Surrogate-model predictions

Formula	Theory	Remark	Result
CuTe(001) (Pmmn) with a PdSb2(100) (Pa-3) overlayer	ML-r2SCAN+rVV10	-	work of interfacial separation 0.36 J/m^2
CaMg2N2(0001) (P-3m1) with a HfO2(101) (P4_2/nmc) overlayer	ML-r2SCAN+rVV10	-	work of interfacial separation 1.77 J/m^2
Fm-3m InTe(111) on R-3c Ga2O3(10-11)	ML-r2SCAN+rVV10	this method failed a lab check: work of separation	work of interfacial separation 0.92 J/m^2
GeO2(10-10) (P3_121) with a ZnPtF6(01-12) (R-3) overlayer	ML-r2SCAN+rVV10	-	work of interfacial separation 1.94 J/m^2
Nb3S4(10-10) (P6_3/m) with a Co2FeAl(111) (Fm-3m) overlayer	ML-r2SCAN+rVV10	-	work of interfacial separation 2.45 J/m^2
RbO(011) (Immm) with a SrMg2Bi2(0001) (P-3m1) overlayer	ML-r2SCAN+rVV10	-	work of interfacial separation 0.44 J/m^2
FePt(001) (P4/mmm) with a LaTe(100) (Fm-3m) overlayer	ML-r2SCAN+rVV10	-	work of interfacial separation 2.03 J/m^2
Mn2Au(001) (I4/mmm) with a Mo5Ge3(110) (I4/mcm) overlayer	ML-r2SCAN+rVV10	-	work of interfacial separation 3.53 J/m^2
PdTe2(0001) (P-3m1) with a LaPd3(111) (Pm-3m) overlayer	ML-r2SCAN+rVV10	-	work of interfacial separation 1.82 J/m^2
Co2FeGa(111) (Fm-3m) with a Ru(0001) (P6_3/mmc) overlayer	ML-r2SCAN+rVV10	-	work of interfacial separation 4.82 J/m^2
PaAs2(001) (P4/nmm) with a PmPo(100) (Fm-3m) overlayer	ML-r2SCAN+rVV10	-	work of interfacial separation 1.09 J/m^2
BiOI(001) (P4/nmm) with a LaScO3(001) (Pnma) overlayer	ML-r2SCAN+rVV10	-	work of interfacial separation 0.39 J/m^2
P63/mmc Hf(10-11) on F-43m SiC(100)	ML-r2SCAN+rVV10	this method failed a lab check: work of separation	work of interfacial separation 5.8 J/m^2
SrZnF4(001) (I4_1/a) with a Pt2Si3(10-10) (P6_3/mmc) overlayer	ML-r2SCAN+rVV10	this method failed a lab check: work of separation	work of interfacial separation 0.62 J/m^2
HfO2(001) (P4_2/nmc) with a BaCu2O2(001) (I4_1/amd) overlayer	ML-r2SCAN+rVV10	-	work of interfacial separation 1.02 J/m^2
KCuO2(110) (Cmcm) with a TaAs(101) (I4_1md) overlayer	ML-r2SCAN+rVV10	this method failed a lab check: work of separation	work of interfacial separation 1.85 J/m^2
CaGe2O5(10-1) (P-1) with a ThNi2(10-10) (P6/mmm) overlayer	ML-r2SCAN+rVV10	this method failed a lab check: work of separation	work of interfacial separation 2.62 J/m^2
Sr2Sn(101) (Pnma) with a TaRu(110) (P4/mmm) overlayer	ML-r2SCAN+rVV10	this method failed a lab check: work of separation	work of interfacial separation 2.27 J/m^2
I4/mcm Hf2Ge(211) on P6/mmm TiB2(10-11)	ML-r2SCAN+rVV10	-	work of interfacial separation 3.5 J/m^2
Te(10-10) (P3_121) with a Cu2CdSiTe4(110) (I-42m) overlayer	ML-r2SCAN+rVV10	-	work of interfacial separation 0.41 J/m^2
Mg2Sn(111) (Fm-3m) with a TiSb2(112) (I4/mcm) overlayer	ML-r2SCAN+rVV10	this method failed a lab check: work of separation	work of interfacial separation 0.91 J/m^2
YGe3(010) (Cmcm) with a TaSi2(10-10) (P6_422) overlayer	ML-r2SCAN+rVV10	-	work of interfacial separation 2.98 J/m^2
C2/c Al2Ge2O7(11-1) on Pcca BiGaO3(100)	ML-r2SCAN+rVV10	-	work of interfacial separation 1.25 J/m^2
NbGa3(001) (I4/mmm) with a W(111) (Im-3m) overlayer	ML-r2SCAN+rVV10	-	work of interfacial separation 4.09 J/m^2
Ag(110) (Fm-3m) with a Zr5Te6(11-20) (P-3m1) overlayer	ML-r2SCAN+rVV10	-	work of interfacial separation 1.42 J/m^2
GaAs(100) (F-43m) with a MgAl2Se4(0001) (R-3m) overlayer	ML-r2SCAN+rVV10	-	work of interfacial separation 0.22 J/m^2
TeO3(10-11) (R-3c) with an AlGaN2(010) (Pmc2_1) [wurtzite (10-10)] overlayer	ML-r2SCAN+rVV10	-	work of interfacial separation 2.39 J/m^2
SrNb2O6(010) (P2_1/c) with an Ir(100) (Fm-3m) overlayer	ML-r2SCAN+rVV10	this method failed a lab check: work of separation	work of interfacial separation 1.49 J/m^2
PdGa(100) (P2_13) with a CaTi2O4(001) (Cmcm) overlayer	ML-r2SCAN+rVV10	-	work of interfacial separation 1.63 J/m^2
Ti3Se4(10-10) (P6_3/m) with a CuSe2(010) (Pnnm) overlayer	ML-r2SCAN+rVV10	-	work of interfacial separation 1.42 J/m^2
Fm-3m Yb(110) on Fm-3m NbC(100)	ML-r2SCAN+rVV10	-	work of interfacial separation 1.65 J/m^2
CoAl(110) deposited on tugarinovite-structured MoO2(100)	ML-r2SCAN+rVV10	this method has passed no lab check, and failed one on pairs that react	work of separation (WoS) 2.16 J/m^2